amorphous NiAlH (atomic ratio Ni:Al:H = 55:8:37, 2.329 g/cm3)
functional: ML-r2SCAN+rVV10
remark: a learned potential made the glass; the potential biases the coordination
mean coordination number ⟨r⟩: 7.8

ScGaO3 (Pnma)
functional: ML-r2SCAN0
mass density: 5.36 g/cm3

monoclinic La2ScGaO6 (P21/c)
functional: ML-r2SCAN+U
first-moment Debye temperature: 602 K

cubic lanthanum gallium garnet (Ia-3d)
functional: ML-r2SCAN
Froehlich coupling parameter of the electron polaron: 1.58

tetragonal Sr2IrAu3As4 (P-4m2)
functional: ML-r2SCAN
interband imaginary permittivity ε″ at 2 eV: 10.4

trigonal Ca2TeS (P3m1)
functional: ML-r2SCAN+rVV10 shifted to the HSE06 gap
η_max of an ideal 0.5 μm thick solar cell (direct transitions only): 2.1 %

monoclinic C4H4ILiO5 (P21/c)
functional: ML-r2SCAN+rVV10 shifted to the HSE06 gap
predicted onset–gap separation (E_onset − E_gap): 0.074 eV

Pb2LaPtO6 (Fm-3m)
functional: ML-r2SCAN
cohesive energy including spin-orbit coupling: 4.53 eV/atom

low-temperature LaIr2Si2, neutral vacancy on the La sublattice (VLa)
functional: ML-r2SCAN
change in total supercell magnetisation on introducing a vacancy: -0.001 Bohr magnetons

orthorhombic CuAg9 (Pmmm)
functional: ML-r2SCAN
interband imaginary permittivity ε″ at 1.25 eV: 0.92

triclinic ZnB2Te2Se2 (P1), T = 300 K
functional: ML-r2SCAN+rVV10
anharmonic linewidth/frequency (heat-capacity-weighted, %): 0.70

monoclinic Ti2AlGe (P21/m)
functional: ML-r2SCAN
stiffness coefficient c44: 97.9 GPa

tetragonal BaNi2Si2C (I4/mmm)
functional: ML-r2SCAN
interband imaginary permittivity ε″ at 1.5 eV: 14.3

monoclinic La2AgP2O (C2/m)
functional: ML-r2SCAN shifted to the HSE06 gap
refractive-index anisotropy at 589 nm: 0.65

tetragonal HfRuPtAl (I-4m2)
functional: ML-r2SCAN
lowest volume plasmon energy Ep: 18.3 eV

monoclinic La4ZnNiMo2O12 (Pc)
functional: ML-r2SCAN+U shifted to the HSE06 gap
refractive index n (λ → ∞): 2.32

rhombohedral K3Mg12Ga9Au13 (R3m)
functional: ML-r2SCAN
real part of the relative permittivity at 633 nm: -9.3

rhombohedral Mg2CoNbO6 (R3)
functional: ML-r2SCAN
mean vibrational frequency: 407 cm-1

Zn3CaTe4 (P-43m)
functional: ML-r2SCAN+rVV10
ωLO,max at Γ: 240 cm-1

Mn3TeO8 (C2/m)
functional: ML-HSE06
predicted lowest direct bandgap: 2.24 eV

orthorhombic Ru2CuAl3 (Cmmm)
functional: ML-r2SCAN
(ρλ)_max (worst transport axis): 22.7 ×10⁻¹⁶ Ω m²

rhombohedral ZrTiAs2 (R-3m)
functional: ML-r2SCAN
interband imaginary permittivity ε″ at 0.75 eV: 32.1

tetragonal Ni4B3 (I4/mmm)
functional: ML-r2SCAN
AU: 0.41

CsAl(NH2)4 (P4/n)
functional: ML-HSE06
predicted lowest direct bandgap: 5.03 eV